| Formula | Space group | Theory | Bulk elastic modulus [GPa] |
|---|---|---|---|
| LiAgF4 | I4/mcm, tetragonal | ML-r²SCAN+rVV10 | 54 |